Rough figures, taken from calculations and perturbed at random.

For reference, the approximate r²SCAN+rVV10 with HSE06 band edges ΔEc (GeSe relative to Sb2Te2Se) for orthorhombic GeSe (001) on rhombohedral Sb2Te2Se (0001) is about 1.7 eV.
In this work, the ΔEc (SiS2 relative to GeS) for Ibam SiS2(110) on Pnma GeS(100) at the approximate r²SCAN+rVV10 with HSE06 band edges level is about 0.45 eV.
Approximate r²SCAN+rVV10 with HSE06 band edges ΔEc (SrN2O6 relative to GeS) for cubic SrN2O6 (100) on orthorhombic GeS (001): -0.05 eV.
In the case of zircon-type YVO4 (100) on cubic PbS (111), the ΔEc (YVO4 relative to PbS) from approximate r²SCAN+rVV10 with HSE06 band edges is -0.10 eV.
The value we adopt for the approximate r²SCAN+rVV10 with HSE06 band edges ΔEc (La3TaO7 relative to CdZnTe2) of orthorhombic La3TaO7 (001) on tetragonal CdZnTe2 (100) [zincblende (110)] is about 1.49 eV.
